Predictions of a model fitted to DFT for materials that may not exist

Formula	Symmetry	Method	Formation energy [eV atom⁻¹]
Al19 Ti1 Zn12	I-43m, no. 217	ML-r2SCAN meta-GGA	0.0